Estimates, from a fitted model

# ML-estimated φ [electron-volts]; ML-estimated characteristic Debye temperature [kelvin]; ML-estimated bulk modulus [GPa]
C4CuHgN4O4 5.55 204 19.6
ZrN0.364C0.546 3.10 654 230
Br6Li2Te 5.24 156 17.0
Ce5S3 2.30 227 57
ZrS1.7Se0.3 5.30 265 38.8
F5H4O2Sn14 4.35 173 34.0
Bi1.75Sb0.25Te1.9Se1.1 5.06 168 41.4
BiMo3Se3 4.75 181 39.4
Li4MgC6S6N6 5.10 260 14.1
Sm2YTl 3.28 170 48.2
B18Ba3C2Lu 2.88 667 151
RbFeTe0.44S1.56 4.48 201 25.6
Bi2Ca6CoIr3O16 4.38 337 126
BaMnBiI 3.58 145 25.9
C2S2Se 5.16 181 12.0
BaFe1.8Co0.2As2 3.18 298 69
TlBi0.22Sb0.78Te2 4.77 162 35.1
Be3Se4 5.27 333 55
NSi3 4.23 608 101
FeLu2Se4 4.25 212 63
Mn0.05Au0.95 5.10 162 164
Fe2Te3Zn (#62) 4.90 188 31.7
Gd2NiO4 3.94 378 149
Yb2Zn 2.80 156 28.1
Ag2BeS4Sn 5.40 258 62
HO2 5.88 285 9.7
B6Ba0.83La0.17 (Pm-3m) 2.92 759 148
GdNaO6PbSb2 4.32 256 48.5
Tb0.77Ce0.23RhIn5 (P4/mmm) 4.07 241 80
Ho2Ni4Se3Te4 4.76 221 62
LuNi6 4.50 373 161
Au3Lu2 3.76 196 115